Ca2AlO3Br in #129 was studied in ML-r²SCAN+rVV10, where its estimated band gap equals 4.66 eV.